Within ML-DD-RSH-CAM, V_O in Ag2Al2Te3O (C2, no. 5) (remark: further charges may be stable) is found to have a transition level ε(0/−1) measured from the VBM of 1.71 eV.
Within ML-r2SCAN with HSE06 band edges, Zr2Cu on 6H-SiC(000-1) (remark: this method failed a lab check) is found to have an n-SBH of 1.03 eV.
amorphous Si25.7Zn7.1Sn2.9O64.3 was studied in ML-r2SCAN+rVV10 (remark: a learned potential made the glass), where its formation energy equals -2.63 eV/atom.
LaF3 (lanthanum trifluoride) (P6_3/m, no. 176) (calculated at 300 K) was studied in ML-r2SCAN+rVV10, where its isotope-pure lattice thermal conductivity (LTC) equals 5.0 W m⁻¹ K⁻¹.
AgAu4I3Cl2 (C222_1, no. 20) was studied in ML-HSEsol, where its static dielectric constant ε_0 equals 5.88.
amorphous Zr58Si23W19 oxide was studied in ML-r²SCAN (remark: a learned potential made the glass), where its total dielectric constant (electronic + ionic) equals 13.9.
Within ML-r²SCAN, TaNbC2O2F14 (C2) is found to have a bulk elastic modulus of 10.0 GPa.
Within ML-r2SCAN+U, the H–O antisite pair in Lu2(HPO3)3 (Fdd2, no. 43) (charge: 0) is found to have a formation energy of a close antisite pair of 2.39 eV.